A fitted model's guesses for possibly hypothetical materials (not simulated directly)

With ML-r²SCAN+U, we obtain for Ba7Li16CaSn8O32 in P21/m, No. 11 a bulk elastic modulus of 96 GPa. Calculations on amorphous Ge48Te52 with an ML model of a learned potential yield a mass density of 5.45 g/cm^3. With ML-r2SCAN, we obtain for the (112) surface plane of Y2WCrSi2C in Cm, No. 8 a work function φ of 3.91 eV. Calculations on amorphous Al20.2Si13.2Zr3.3O63.3 with ML-r2SCAN (remark: a learned potential made the glass) yield an ε_s of 7.35. Calculations on the single-layer GaS/ZrSiTe interface with ML-r²SCAN+rVV10 yield a rigid work of separation of 0.24 J/m2. With ML-r²SCAN+rVV10, we obtain for BaSn2F6 in C2/m, No. 12 an electron band mass of 0.83 m_0. With ML-r²SCAN+rVV10 with HSE06 band edges, we obtain for BaTe (100) on an orthorhombic CsPbBr3 (010) substrate an E_v(BaTe) - E_v(CsPbBr3) of 0.57 eV. Calculations on Zn4In2As3I5 in Amm2, No. 38 with ML-r2SCAN yield a r2SCAN high-frequency relative permittivity of 6.43. With ML-r²SCAN+rVV10, we obtain for the (-311) surface plane of Ag16BiSn7Te8S16 in P1, No. 1 a surface energy per unit area of 0.41 J/m2. Calculations on In0.5625Ga0.4375As0.8125P0.1875/In0.75Ga0.25As0.375P0.625, strained to InP (001) with ML-HSE06+SOC (remark: this method failed a lab check) yield an E_v(In0.5625Ga0.4375As0.8125P0.1875) - E_v(In0.75Ga0.25As0.375P0.625) of 0.17 eV. With ML-r²SCAN+rVV10 with HSE06 band edges, we obtain for ZnO (11-20) on a RbBr (100) substrate an E_v(ZnO) - E_v(RbBr) of 0.75 eV. With ML-r2SCAN, we obtain for CaMg3GeN4 in P-1, No. 2 a bulk elastic modulus of 121 GPa. With ML-r²SCAN+rVV10, we obtain for the single-layer GeS/Pb (111) interface a rigid work of separation of 0.45 J/m2. Calculations on double-layer InTeI with ML-r²SCAN+rVV10 (remark: this method failed a lab check) yield an ideal work of separation of 0.197 J/m2. Calculations on the (01-1) surface of Gd3CuO6 in P-1 (from the bulk band edges) with ML-HSE06 yield an ionization potential (IP) of 6.83 eV. With ML-r²SCAN and r²SCAN+rVV10, we obtain for Lu6GePb2S12 in P4, No. 75 a low-frequency dielectric constant of 31.7. With ML-HSE06, we obtain for B on Si's site in Y2Si2O7 in P21/c (remark: further charges may be stable) an E(0/-) - E_VBM of 1.37 eV. With ML-r2SCAN, we obtain for the (110) surface of PrNb3Ga5Ir6 in P4/mmm an energy of adsorption of OH (r²SCAN meta-GGA) of -1.73 eV. With ML-r2SCAN, we obtain for amorphous FeCoP (atomic ratio Fe:Co:P = 89:7:4) (remark: a learned potential made the glass) a formation energy of 0.06 eV/atom. With ML-r²SCAN+rVV10 with HSE06 band edges, we obtain for the CuPd (110)/ZrO2-terminated BaZrO3 (001) interface a Schottky barrier to the conduction band of 2.08 eV. With ML-r2SCAN, we obtain for a neutral In vacancy in LaInCCl2 in P21/m (In-rich) a defect formation enthalpy ΔH_f of 1.64 eV. Calculations on the Va_{Cu} defect in SrCuPuSe2S in Cmcm, No. 63 (defect formation energy minimized over growth conditions) with ML-r²SCAN with HSE06 band edges (remark: further charges may be stable) yield a defect formation energy E^f for a mid-gap Fermi level of 0.07 eV. With ML-r²SCAN+rVV10, we obtain for amorphous Al28.2Lu8.6Zn4.1O59.2 (remark: a learned potential made the glass) a mass density of 4.90 g/cm^3. Calculations on AuSn4 (010) grown on SrHfO3 (010) with ML-r²SCAN+rVV10 (remark: this method failed a lab check) yield a work of separation W_sep of 0.73 J/m2. Calculations on the (110) surface plane of CoIr2O4 in Fd-3m, No. 227 with ML-r²SCAN+rVV10 yield a surface energy per unit area of 1.93 J/m2. Calculations on the (100) surface plane of Dy2MgSi2 in P4/mbm, No. 127 with ML-r2SCAN yield a work function φ of 3.82 eV. Calculations on amorphous Ti70Zr17Hf13 oxide with ML-r²SCAN with HSE06's shift (remark: a learned potential made the glass; this method failed a lab check) yield a predicted Tauc bandgap E_g of 4.11 eV. With ML-r²SCAN+rVV10, we obtain for the Mo (110)/N-terminated Ti3AlN (001) interface (remark: this method failed a lab check) a work of separation W_sep of 3.84 J/m2. With an ML model of a dielectric-dependent hybrid+SOC, we obtain for β-Al1.5In0.5O3/β-Al1.25Ga0.75O3 on β-Ga2O3(001) (remark: this method failed a lab check) an E_c(β-Al1.25Ga0.75O3) - E_c(β-Al1.5In0.5O3) of 0.27 eV. With ML-HSE06, we obtain for the (001) surface plane of TmInO3 in Pnma, No. 62 (from the bulk band edges) (remark: 4f levels left out) an ionization potential (IP) of 6.43 eV. Calculations on the Ir host with P solute at T = 450 K with ML-r2SCAN yield a Gibbs energy of GB segregation of -1.80 eV. With ML-r2SCAN, we obtain for amorphous Sc21.4Ta7.7B7.7O63.1 (remark: a learned potential made the glass) an ε_s of 16.6.